Estimated by a model fitted to DFT

Task: estimate the ML-predicted HSE06 result for Re on Hf's site next to Sc on Hf's site in HfO2 in Pca21 (remark: shallow levels aren't counted).
Answer: transition level above valence band (-2/-3) 5.1 eV

Q: What does ML-HSE06 give for the C_S-Lu_W pair in bulk 2H-WS2 (remark: shallow levels aren't counted)?
A: The thermodynamic charge transition level (0/-1) from the valence band is 0.29 eV.

Task: estimate the estimated HSE06 result for interstitial Cr next to interstitial O in c-Si.
Answer: binding energy (positive if they attract) (Fermi level at mid-gap) 0.53 eV

Q: What does estimated HSE06 give for a single K interstitial as a nearest neighbour of an empty O lattice site in α-Al2O3?
A: The binding energy for E_F pinned at the conduction band's bottom is 2.25 eV.

Q: What does surrogate HSE06 give for the Ge-on-Ga substitution adjacent to the W_In substitutional defect in InGaZnO4 in P2/m (an ordered alloy)?
A: The binding energy (positive if they attract) (Ge_Ga(+1) + W_In(+3) → Ge_Ga–W_In(+4)) is -0.83 eV.

Task: estimate the estimated r2SCAN result for interstitially diffusing As in charge state +1 in La2O3 in P-3m1 (hexagonal).
Answer: rate-limiting migration barrier 0.98 eV

Q: What does surrogate HSE06 hybrid DFT give for interstitial Be next to interstitial vanadium (V, which isn't a vacancy) in bixbyite In2O3 in Ia-3?
A: The binding energy (positive if they attract) (Fermi level at mid-gap) is -1.56 eV.

Task: estimate the ML-r2SCAN result for Ta_int carrying total charge +1 in CaF2 (fluorite-type).
Answer: migration enthalpy 1.81 eV

Task: estimate the estimated HSE06 result for Ga on Hf's site next to Ta on Hf's site in HfSiO4 in I41/amd.
Answer: fixed-charge binding energy (q = 0) 0.41 eV

Q: What does estimated HSE06 give for the W-on-La substitution and Mn occupying one La site on neighbouring sites in rhombohedral LaAlO3 (remark: shallow levels aren't counted)?
A: The 0/-1 ionization level above the VBM is 4.13 eV.

Q: What does ML-estimated HSE06 give for the Fe_Zn-S_O pair in wurtzite ZnO in P63mc?
A: The energy released by the reaction Fe_Zn(+1) + S_O(0) → Fe_Zn–S_O(+1) is 0.14 eV.

Q: What does ML-predicted HSE06 give for an In_B substitution next to a Cr_i interstitial in zinc-blende BAs?
A: The binding energy in the neutral charge state is 0.16 eV.

Task: estimate the ML-predicted HSE06 result for Be at an interstitial site in the first coordination shell of a single C atom replacing Si in alpha-quartz SiO2 in P3221 (remark: shallow levels aren't counted).
Answer: ε(0/-2) − E_V 7.31 eV

Q: What does ML-estimated HSE06 give for a vacancy on the O sublattice next to an interstitial Fe atom in Hf0.5Zr0.5O2 in hafnia's polar orthorhombic form, with Hf and Zr in alternate (001) planes?
A: The reaction energy gain for v_O(+2) + Fe_i(0) → v_O–Fe_i(+2) is 1.13 eV.

Q: What does ML-HSE06 give for Ta interstitial carrying total charge +4 in ZnTe in F-43m (zinc-blende)?
A: The migration barrier is 1.72 eV.

Q: What does ML-predicted HSE06 give for Cd on Ga's site next to interstitial O in zinc-blende GaAs in F-43m?
A: The binding energy of the -1 complex is -0.04 eV.

Q: What does ML-predicted HSE06 give for the first-neighbour pair formed by the C-on-Al substitution and substitutional Zr on the Al site in wurtzite AlN in P63mc?
A: The binding energy with pair and constituents neutral is 2.31 eV.

Task: estimate the estimated HSE06 result for one Mn atom in place of a host Sn atom directly beside an interstitial Li atom in alpha-SnO.
Answer: defect-pair binding energy for Mn_Sn(0) + Li_i(+1) → Mn_Sn–Li_i(+1) 0.19 eV

Q: What does ML-estimated HSE06 give for a nearest-neighbor pair of a Sn atom occupying a C site and substitutional Be on the C sublattice in 4H-SiC (remark: shallow levels aren't counted)?
A: The transition level for +1/0 relative to the VBM is 0.92 eV.

Task: estimate the ML-HSE06 result for the first-neighbour pair formed by the O vacancy and one Sc atom in place of a host Y atom in C-type Y2O3.
Answer: binding energy at E_F = the conduction band's bottom 0.09 eV

Q: What does surrogate HSE06 give for the nearest-neighbour configuration of the Cl_O substitutional defect and a single Na atom replacing Ga in β-Ga2O3?
A: The binding energy (positive if they attract) (between neutral defects) is 4.06 eV.

Q: What does estimated HSE06 give for a complex of a Ta_Be substitution and an extra, interstitial hydrogen atom in wurtzite BeO (remark: shallow levels aren't counted)?
A: The +4/+2 charge-state transition energy above the VBM is 2.42 eV.

Task: estimate the estimated HSE06 result for Al on Ga's site next to La on Ga's site in zinc-blende GaSb.
Answer: fixed-charge binding energy for Al_Ga(0) + La_Ga(0) → Al_Ga–La_Ga(0) 0.05 eV

Task: estimate the ML-HSE06 result for an empty Zr lattice site directly beside the Re-on-Si substitution in ZrSiO4 in I41/amd (remark: shallow levels aren't counted).
Answer: ε(-1/-2) − E_V 3.43 eV

Q: What does ML-estimated HSE06 give for C substituting for Zn paired with a Sb atom occupying a Zn site in zinc-blende ZnSe in F-43m?
A: The binding energy (positive if they attract) (between neutral defects) is 0.73 eV.

Q: What does ML-predicted r2SCAN give for vacancy-mediated As_O (V_O partner) [-1] in Sc2O3 (bixbyite)?
A: The migration barrier is 3.17 eV.

Task: estimate the ML-HSE06 result for interstitial Co beside substitutional Ta on the Sn sublattice in rutile SnO2.
Answer: pair binding energy (Ta_Sn(+1) + Co_i(+2) → Ta_Sn–Co_i(+3)) -0.76 eV

Q: What does estimated HSE06 give for a complex of O replacing a C atom and a Be interstitial in diamond?
A: The association energy for O_C(0) + Be_i(0) → O_C–Be_i(0) is 3.77 eV.

Task: estimate the ML-predicted HSE06 result for the nearest-neighbour configuration of Ca on the Zr sublattice and a single Hf atom replacing Zr in monoclinic ZrO2 in P21/c (remark: shallow levels aren't counted).
Answer: position of the 0/-2 level above the VBM 1.26 eV

Task: estimate the ML-estimated HSE06 result for the P_N-Mn_i pair in wurtzite GaN.
Answer: binding energy (positive if they attract) (P_N(0) + Mn_i(+3) → P_N–Mn_i(+3)) 0.46 eV

Q: What does ML-estimated HSE06 give for substitutional N on the B sublattice next to Na in place of one B atom in hexagonal BN?
A: The charge-conserving binding energy for N_B(+1) + Na_B(-1) → N_B–Na_B(0) is 3.27 eV.

Task: estimate the ML-r2SCAN result for Co migration by the interstitial mechanism in GeO2 in P42/mnm (rutile, charge +1).
Answer: migration barrier 0.6 eV